Surrogate-model predictions

When tetragonal K2MgH4 (001) deposited on monoclinic As2Te3 (001) is calculated with ML-estimated r2SCAN+rVV10, the ideal work of separation is 0.26 J/m^2.
When hexagonal AuSn (0001) deposited on tetragonal MoSi2 (110) is calculated with ML-estimated r2SCAN+rVV10, the ideal work of separation is 2.34 J/m^2.
We ran ML-estimated r2SCAN+rVV10 on Pm-3m LaB6(111) on Fm-3m Tl2PtCl6(111) (remark: this method failed a lab check: work of separation) and found that its ideal work of separation is 0.64 J/m^2.
We ran ML-estimated r2SCAN+rVV10 on tetragonal W2B (211) deposited on rock-salt TbAs (100) and found that its ideal work of separation is 2.57 J/m^2.